These calculated values have been blurred a little, so none is exact.

Applied to the S–vacancy complex (S(N)–V(N)) in boron nitride (F-43m) (remark: S_N–v_N(0) can rearrange into a lower defect; S_N–v_N can rearrange into a lower defect; v_N can rearrange into a lower defect), approximate HSE06 gives the binding energy (positive if they attract) (between neutral defects) as 3.8 eV.
The approximate r²SCAN solute-vacancy binding energy (positive if they attract) for Au migration by the vacancy mechanism in Ta (Im-3m, bcc, on Ta's site, paired with a vacancy of Ta) is 0.23 eV.
The short answer is that the approximate HSE06 transition level below conduction band (+1/-1) for the Ta–O complex (Ta(Hf)–O(i)) in ordered Hf0.5Zr0.5O2 (Pc, an ordered alloy) is 3.34 eV.
In the approximate r²SCAN description of the vacancy–vacancy complex (V(S)–V(S)) in 2H-molybdenum(IV) sulfide (P63/mmc) (remark: v_S–v_S(-2) may not be converged), the metastable transition level above valence band (-1/-2) is about 1.06 eV.
What does approximate HSE06 give for the top of the highest hop in which the guest moves of diffusion of Ti-site Hf via Ti vacancies in rutile titania (-4 charge state)? about 2.3 eV.
In the approximate HSE06 description of Ni(i) diffusion in hexagonal lanthanum(III) oxide (+2 charge state, unpaired electrons: 2) (remark: The lowest form's or the saddle's largest moves, in the smaller cell and then in HSE06, add up to over 0.8 Å, so HSE06's value is less sure), the migration barrier (within the (0 0 1) plane) is about 1.18 eV.
Question: For C on O's site next to N on O's site in monoclinic HfO2 (P21/c) (remark: the host may rearrange around C_O–N_O(+5); the host may rearrange around C_O(+6); C_O(+6) may not be converged; a level of C_O–N_O may be missing), what is the binding energy (positive if they attract) (C_O(+6) + N_O(-1) → C_O–N_O(+5)) in approximate HSE06? Answer: 3.3 eV.
